Estimated by a model fitted to DFT

hexagonal lanthana, tin-tantalum pair (SnLa–TaLa) / ML-predicted HSE06 / binding energy (positive if they attract) (Sn_La(-3) + Ta_La(0) → Sn_La–Ta_La(-3)): 0.72 eV
4H-silicon carbide (No. 186), magnesium-silicon pair (MgSi–SiC) / ML-predicted HSE06 / binding energy (positive if they attract) (Mg_Si(+1) + Si_C(+1) + h⁺ → Mg_Si–Si_C(+3)): 2.82 eV
theta-aluminum oxide, tungsten-lithium pair (W_Al–Li_i) / ML-HSE06 / binding energy (positive if they attract) (between neutral defects): 1.8 eV
molybdenite (molybdenum disulphide) (No. 194), beryllium-phosphorus pair (BeMo–PS) / ML-estimated HSE06 / binding energy (positive if they attract) (Be_Mo(0) + P_S(-1) + h⁺ → Be_Mo–P_S(0)): 1.36 eV
β-silicon nitride, gallium-lithium pair (Ga_N–Li_i) / surrogate HSE06 / binding energy (positive if they attract) (Ga_N(-2) + Li_i(+1) → Ga_N–Li_i(-1)): 2.26 eV
alpha-quartz germania (No. 152), tungsten-nitrogen pair (W_Ge–N_i) / ML-HSE06 / binding energy (positive if they attract) (Fermi level at mid-gap): 2.28 eV
2H-tungsten diselenide (No. 194), sodium-tantalum pair (NaW–TaW) / estimated HSE06 / binding energy (positive if they attract) (Na_W(-2) + Ta_W(-1) → Na_W–Ta_W(-3)): -0.55 eV
hafnia (HfO2) (No. 29), arsenic-lutetium pair (AsHf–LuHf) / ML-HSE06 / binding energy (positive if they attract) (As_Hf(-1) + Lu_Hf(-1) → As_Hf–Lu_Hf(-2)): 0.02 eV
α-quartz silica, tellurium-zirconium pair (TeO–ZrSi) / estimated HSE06 / binding energy (positive if they attract) (between neutral defects): 0.49 eV
aluminum nitride (AlN), arsenic-tungsten pair (AsN–WAl) / ML-HSE06 / binding energy (positive if they attract) (between neutral defects): 0.95 eV
ordered Hf0.5Zr0.5O2 (No. 7), titanium-zinc pair (TiHf–ZnHf), ordered mixed crystal / ML-predicted HSE06 / binding energy (positive if they attract) (Ti_Hf(+1) + Zn_Hf(+1) → Ti_Hf–Zn_Hf(+2)): 0.33 eV
indium phosphide (InP), nitrogen-tin pair (NP–SnIn) / ML-predicted HSE06 / binding energy (positive if they attract) (between neutral defects): 0 eV
h-boron nitride (No. 194), boron-tin pair (BN–SnB) / ML-HSE06 / binding energy (positive if they attract) (B_N(-1) + Sn_B(0) → B_N–Sn_B(-1)): 3.4 eV
gallium antimonide (GaSb), barium-silicon pair (BaGa–SiGa) / ML-HSE06 / binding energy (positive if they attract) (between neutral defects): 1.14 eV
cubic yttria (No. 206), magnesium-sulfur pair (MgY–SO) / ML-estimated HSE06 / binding energy (positive if they attract) (between neutral defects): 1.71 eV
cassiterite (tin dioxide), carbon-hafnium pair (CO–HfSn) / ML-HSE06 / binding energy (positive if they attract) (C_O(+6) + Hf_Sn(0) → C_O–Hf_Sn(+6)): 0.47 eV